Surrogate-model predictions for materials that may not exist (not simulated directly):

[ML-r²SCAN+D3] glassy As₃₉Ge₂₂S₂₁Sb₁₁Si₇ (remark: a learned potential made the glass): formation energy E_f = -0.05 eV per atom